{"formula": "In0.6875Al0.3125P/Zn0.8125Cd0.1875Se on Zn0.75Cd0.25Se(001)", "xc": "ML-HSE06 with spin–orbit coupling", "remark": "this method failed a lab check", "electron barrier from In0.6875Al0.3125P into Zn0.8125Cd0.1875Se [eV]": -0.34}
{"formula": "Al0.875Ga0.125As0.625Sb0.375/In0.0625Al0.3125Ga0.625As0.125Sb0.875 heterostructure on InP(001)", "xc": "ML-HSE06 with spin–orbit coupling", "remark": "this method failed a lab check", "electron barrier from Al0.875Ga0.125As0.625Sb0.375 into In0.0625Al0.3125Ga0.625As0.125Sb0.875 [eV]": 0.12}
{"formula": "Si0.28125Ge0.71875/In0.875Al0.125P on InP(001)", "xc": "ML-HSE06 with spin–orbit coupling", "remark": "this method failed a lab check", "electron barrier from Si0.28125Ge0.71875 into In0.875Al0.125P [eV]": 0.31}
{"formula": "In0.75Ga0.25As0.625P0.375/In0.0625Al0.9375As0.5625Sb0.4375 heterostructure on In0.25Ga0.75As(001)", "xc": "ML-HSE06 with spin–orbit coupling", "remark": "this method failed a lab check", "electron barrier from In0.75Ga0.25As0.625P0.375 into In0.0625Al0.9375As0.5625Sb0.4375 [eV]": 0.67}
{"formula": "In0.3125Al0.6875N/Cd0.0625Zn0.9375O on GaN(0001)", "xc": "ML-HSE06 with spin–orbit coupling", "remark": "this method failed a lab check", "electron barrier from In0.3125Al0.6875N into Cd0.0625Zn0.9375O [eV]": -0.35}
{"formula": "Si0.125Ge0.8125Sn0.0625/Zn0.3125Mg0.6875S0.8125Te0.1875 on GaAs(001)", "xc": "ML-HSE06 with spin–orbit coupling", "remark": "this method failed a lab check", "electron barrier from Si0.125Ge0.8125Sn0.0625 into Zn0.3125Mg0.6875S0.8125Te0.1875 [eV]": 0.28}
{"formula": "GaAs0.875P0.125/Al0.0625Ga0.9375As heterostructure on Al0.9375Ga0.0625As(110)", "xc": "ML-HSE06 with spin–orbit coupling", "remark": "this method failed a lab check", "electron barrier from GaAs0.875P0.125 into Al0.0625Ga0.9375As [eV]": 0.00}
{"formula": "ZnSe/Ge0.875Sn0.125 on In0.75Al0.25As(001)", "xc": "ML-HSE06 with spin–orbit coupling", "remark": "this method failed a lab check", "electron barrier from ZnSe into Ge0.875Sn0.125 [eV]": -0.49}